Surrogate-model predictions for known or invented materials

At the ML-r2SCAN with HSE06 band edges level, a F interstitial in SiC (carborundum) [P6_3mc, no. 186] (in the growth that favours it most) (remark: further charges may be stable) shows a formation energy with Fermi level in mid gap of 5.3 eV.